Machine-learning estimates, not calculations

| Crystal | Functional | Work of interfacial separation [J m-2] |
|---|---|---|
| tetragonal MnPd (110) on top of CsCl-type PrMg (110) | surrogate r2SCAN+rVV10 | 2.59 |